Machine-learning estimates, not calculations

SiC, interstitial S carrying total charge -2, 3C
functional: ML-estimated HSE06
kinetic barrier to long-range diffusion: 1.87 eV